These calculated values have been blurred a little, so none is exact.

Question: For the tetragonal CsAgO(101)/chalcopyrite MgGeP$_{2}$(100) heterointerface, what is the conduction offset (film less substrate) in approximate r²SCAN+rVV10 with HSE06 band edges? Answer: about 1.1 eV.
Our approximate r²SCAN+rVV10 with HSE06 band edges estimate of the conduction offset (film less substrate) for the rhombohedral Sr$_{3}$P$_{2}$O$_{8}$(0001)/olivine-type BeAl$_{2}$O$_{4}$(100) heterointerface is -0.8 eV.
Our approximate r²SCAN+rVV10 with HSE06 band edges estimate of the conduction offset (film less substrate) for the zircon-type HfSiO$_{4}$(110)/monoclinic GdNbO$_{4}$(010) heterointerface (remark: 4f levels left out) is about 1.6 eV.
Applied to the orthorhombic As$_{2}$O$_{5}$(101)/rhombohedral Al$_{2}$O$_{3}$(0001) heterointerface, approximate r²SCAN+rVV10 with HSE06 band edges gives the conduction offset (film less substrate) as about -5.06 eV.
Approximate r²SCAN+rVV10 with HSE06 band edges predicts the conduction offset (film less substrate) for the tetragonal MgF$_{2}$(101)/hexagonal MoS$_{2}$(0001) heterointerface to be 3.24 eV.
Note that the approximate r²SCAN+rVV10 with HSE06 band edges conduction offset (film less substrate) for the zircon-type ZrSiO$_{4}$(100)/hexagonal WSe$_{2}$(0001) heterointerface is 1.43 eV.
In this work, the conduction offset (film less substrate) for the rhombohedral GeSb$_{2}$Te$_{4}$(0001)/tetragonal TlInTe$_{2}$(100) heterointerface at the approximate r²SCAN+rVV10 with HSE06 band edges level is about 0.44 eV.
The approximate r²SCAN+rVV10 with HSE06 band edges functional places the conduction offset (film less substrate) for the cubic GaSb(100)/tetragonal BiOF(001) heterointerface at about 0.42 eV.
The approximate r²SCAN+rVV10 with HSE06 band edges data give the conduction offset (film less substrate) for Fm-3m Be2C(111) on F-43m CdTe(111)B as 1.7 eV.
Checked the approximate r²SCAN+rVV10 with HSE06 band edges conduction offset (film less substrate) for P63/mmc ScAl3C3(0001) on P63/mmc WSe2(0001) and got about 0.72 eV.
